Machine-learning estimates, not calculations

## Ga2O3 in C2/m, Ag migration by the interstitial mechanism, β-phase, charge +2
ML-estimated DFT (r2SCAN) results
migration barrier: 0.24 eV